However they are worded, all statements below give machine-learned estimates of the named method's results, not calculations or measurements. Some random noise has been added.

ML-predicted HSE06 | Se on the Ge sublattice adjacent to Hf substituting for Ge in SiGe, ordered as zinc blende (the real alloy is random) | neutral-pair binding energy (positive when the pair is more stable than its separate neutral parts) | 0.9 eV
For a single C atom replacing Si located at the Si(111)/Ni2B boundary (remark: an idealized interface), the minimum segregation energy (interface minus semiconductor interior, at the most favourable site) expected from ML-predicted r2SCAN is -0.5 eV.
Based on ML-predicted HSE06, the defect-pair binding energy (all species neutral, positive for attraction) for a single Be atom replacing Ti and a vacant Ti site in adjacent positions in the rutile TiO2 lattice is estimated at -1.4 eV.
[ML-predicted HSE06] The stepwise interstitial binding energy for an extra Ru atom between lattice sites trapped by a vacant site bordered by two N in substitutional positions in Si (remark: all defects neutral) is about 2.4 eV.
Note on Cr(110) deposited over an amount of B equivalent to 0.50 ML on bixbyite-type Y2O3(110) (remark: this method failed a lab check: a work of adhesion's change between two substrates): relaxed separation energy per unit area with ML-predicted r2SCAN+rVV10 is 1.7 J/m2.
For a complex of a substitutional Zr atom and vanadium on a host lattice site at nearest-neighbour separation in Ge, the pairing energy (isolated neutral defects minus neutral pair, positive if bound) expected from ML-predicted HSE06 is 1.6 eV.
For SiGe, ordered as zinc blende (the real alloy is random) containing the Ru_Si substitutional defect and one Sn atom in place of a host Si atom as nearest neighbours, ML-predicted HSE06 gives the defect binding energy (pair and separate parts all uncharged, positive means bound) as 0.3 eV.
In ML-predicted r2SCAN+rVV10, the relaxed work of separation (cost per unit area of detaching the film, with the impurity on the more favourable face) associated with Nb(110) bonded to A-type sesquioxide-type La2O3(0001) with S impurities at 5.3e14 cm⁻² in between (remark: this method failed a lab check: a work of adhesion's change between two substrates) is 0.58 J/m².
Here the neutral binding energy (referenced to the two isolated neutral defects, positive if pairing is favoured) for the Na_Ga substitutional defect and the Re_In substitutional defect side by side in InGaAs2 (P-4m2) is given by ML-predicted HSE06 as about 1.1 eV.
Method: ML-predicted HSE06; property: pair binding energy; structure: interstitial W immediately neighbouring interstitial Sc in ZnS (remark: all defects neutral); value: 2.03 eV.
The entry for the interface between Au(001) and HfO2(111) (baddeleyite structure) containing C at an areal density of 8.2 nm^-2 (remark: this method failed a lab check: a work of adhesion's change between two substrates) records the ML-predicted r2SCAN+rVV10 interfacial work of separation as 0.8 J/m2.
For an interface between ScGe (CrB type) and Si(110) containing interstitial Cr (remark: an idealized interface), we find the ML-predicted r2SCAN segregation energy per dopant atom to be about -1.6 eV.
The pair binding energy (energy of the isolated neutral defects minus that of the neutral pair) for a single B interstitial adjacent to Li substituting for Ge in Ge (Fd-3m), according to ML-predicted HSE06, is about 3.8 eV.
Modelling a complex of one vacancy and one Se and three Te on adjoining lattice sites in germanium with ML-predicted HSE06, one finds that the total binding energy (energy released on assembling the neutral cluster from isolated neutral defects) is 9.2 eV.
